1. silica (101) (α-cristobalite structure) covered by cobalt aluminide (110): ML-r2SCAN+rVV10 with HSE06 band edges n-type barrier height 3.92 eV
2. Gd2O7Zr2 in Amm2, (100) facet: ML-r2SCAN+rVV10 E_vac − E_VBM 5.74 eV
3. a-Ge46Sb13Ag30Se11: ML-r2SCAN with HSE06's shift (remark: a learned potential made the glass; this method failed a lab check) estimated Eg (Tauc) 0.29 eV
4. F5GaNi in P2_12_12: ML-r2SCAN+U bulk modulus B 87 GPa
5. BeHgSe2 in Pmc2_1: ML-r2SCAN meta-GGA (remark: without LO-TO splitting) highest optical phonon frequency at Γ 508 cm-1
6. a-Si0.65Al0.24Y0.11O0.97N0.57: an ML model of a learned potential mass density (ρ) 3.05 g/cm^3
7. Fe2RbSe3 in Cmcm: ML-r2SCAN+rVV10 and HSE06 total (electronic + ionic) dielectric constant 9.6
8. interface between crystalline tungsten mononitride and a-HfSiO4: ML-r2SCAN meta-GGA (remark: a learned potential made the glass) unrelaxed interfacial separation energy per unit area 1.38 J/m^2
9. InMo3O6 in Cm: ML-r2SCAN meta-GGA heat of formation -1.78 eV per atom
10. Zn0.1875Cd0.8125Se/indium phosphide heterostructure, pseudomorphic on InAs(001): ML-HSE06+SOC (remark: this method failed a lab check) VBO (Zn0.1875Cd0.8125Se relative to InP) -0.45 eV
11. F6PdSr in P-1: ML-r2SCAN meta-GGA average electron effective mass 4.2 m_e
12. cobalt(II) fluoride (100)/bismuth selenide (0001) junction: ML-r2SCAN+rVV10 with HSE06 band edges VBO (CoF2 relative to Bi2Se3) -1.96 eV